Crystal; Symmetry; Theory; Remark; Result
a-MgLaHfON (22.8 at.% Mg, 13.8 at.% La, 10.9 at.% Hf, 27.3 at.% O and 25.2 at.% N); -; ML-r2SCAN+rVV10; a learned potential made the glass; average nearest-neighbor bond length 2.248 angstrom
ErAlSn; Pnma; ML-r²SCAN; -; plasma frequency along the direction where it is lowest 2.49 eV